Estimates, from a fitted model

Columns: ML-estimated bandgap [eV]; ML-estimated high-frequency dielectric constant; ML-estimated heat conductivity [W/(m K)]
Ag1.98Cu0.02Se: 0.33, 11.3, 0.317
Pr₂Ti₂Se₅S₂: 0.40, 12.1, 0.73
Cs₂HSBr₇: 2.32, 3.76, 0.470
CuEu4La2MnO12: 1.81, 5.8, 2.67
Al0.135Ga0.365In0.5P0.95As0.05: 2.01, 9.0, 7.0
InSiAgSe₄: 2.17, 6.7, 0.75
Be3Hg0.04Mn0.96Te4: 2.16, 7.1, 6.2
Li₃Zn₂In₃S₈: 3.31, 4.63, 3.96
RbEuS₁.₉₅O₀.₀₅: 1.89, 4.87, 1.88
rhombohedral LiNb₀.₈₇Hf₀.₁₃N₂ (#166): 1.89, 9.8, 4.27
KEuCO₃F: 3.19, 2.69, 1.89
Cs₆SeI₄: 3.92, 3.16, 0.55
Sn₀.₀₉Ca₀.₉₁Se: 3.16, 5.6, 2.66
Cu₂ZnSnS₁.₃Se₂.₇: 1.16, 8.4, 2.67
Be₂TaN₃: 2.52, 7.1, 9.9
KAlS2: 4.48, 3.63, 2.34
PbTa₂P₂O₁₁: 3.80, 3.82, 2.25
La₀.₀₁Nd₁.₉₉Be₂SiO₇: 6.37, 3.40, 3.15
Lu₀.₃₁Tm₀.₆₉VO₄: 3.64, 4.00, 6.2
La0.96Mn0.75Zn0.25O3: 1.49, 5.7, 2.51
Ti0.2Ge0.8O2: 3.77, 4.34, 6.6
ReCoCr2O8: 0.97, 8.2, 4.74
Ag₀.₁Na₀.₉F: 6.51, 1.75, 2.93
CaHg₂P₂: 0.92, 12.5, 2.16